# Predictions of a model fitted to DFT

ML-HSE06 run on Sr₂Zn₂Co₂Mo₂Se₂O₉ in No. 2 finished: estimated energy band gap = 1.83 eV
ML-r²SCAN run on amorphous Pd74Te26 oxynitride with 11% N (remark: a learned potential made the glass) finished: energy of formation (E_form) = -1.37 eV per atom
ML-r²SCAN run on TiRhRu₂ intermetallic in No. 225, (111) facet finished: E_surf = 2.65 J m-2
ML-r²SCAN run on Sr₅BiP₂F in No. 140 (remark: without LO-TO splitting) finished: highest Γ-point phonon frequency = 312 1/cm
ML-r2SCAN+D3 run on a-Ga₀.₀₉Ge₀.₁₁As₀.₃Te₀.₄₄S₀.₀₆ (remark: a learned potential made the glass) finished: energy of formation (E_form) = -0.01 eV per atom
ML-r²SCAN run on iron cobalt boride (FeCo₃B₂) in No. 42 finished: bare plasma frequency ωpl = 4.05 eV
ML-r²SCAN run on amorphous silicon aluminum oxynitride (Al/(Si+Al) = 0.4, N/(N+O) = 0.29) (remark: a learned potential made the glass) finished: energy of formation (E_form) = -2.37 eV per atom
ML-r2SCAN+rVV10 run on MnO₂(110) [P4₂/mnm] covered by Ba₄Sb₂O(001) [I4/mmm] (remark: this method failed a lab check) finished: separation work = 1.66 J m-2
ML-HSE06 with spin–orbit coupling run on junction between GaSb and In₀.₁₈₇₅Al₀.₃₁₂₅Ga₀.₅Sb, strained to In₀.₄₃Ga₀.₅₇As (001) (remark: this method failed a lab check) finished: conduction band offset Ec(In₀.₁₈₇₅Al₀.₃₁₂₅Ga₀.₅Sb) − Ec(GaSb) = -0.05 eV
ML-HSE06 run on RbMgTeF in P-42m finished: estimated energy band gap = 3.42 eV
ML-r2SCAN with HSE06's shift run on a-Ge₀.₂₇As₀.₂₂Te₀.₄₁Se₀.₁ (remark: a learned potential made the glass; this method failed a lab check) finished: estimated Tauc bandgap Eg = 0.67 eV
ML-r2SCAN+rVV10 run on amorphous Zr46Co38Sr16 oxide (remark: a learned potential made the glass) finished: formation energy relative to the pure elements = -3.01 eV per atom
an ML model of a dielectric-dependent hybrid with spin–orbit coupling run on junction between BaₓSr₁₋ₓZrO₃ (x = 0.5) and KNbO₃, strained to SrZr₀.₂₅Sn₀.₇₅O₃ (001) (remark: this method failed a lab check) finished: valence band offset Ev(Ba₀.₅Sr₀.₅ZrO₃) − Ev(KNbO₃) = -0.58 eV
ML-r2SCAN with hybrid band edges run on amorphous Be0.5Sn0.5O0.91N0.39 on 4H-SiC (remark: a learned potential made the glass; this method failed a lab check) finished: conduction-band offset ΔEc (barrier for electrons) = -1.14 eV
ML-r²SCAN run on Ir3Cd on amorphous ZrO2 (remark: a learned potential made the glass; this method failed a lab check) finished: effective work function of the metal on the dielectric = 4.29 eV
ML-r2SCAN+U run on calcium cobalt niobium oxide (Ca₃CoNb₂O₉) in No. 14 (remark: without LO-TO splitting) finished: highest Γ-point phonon frequency = 813 1/cm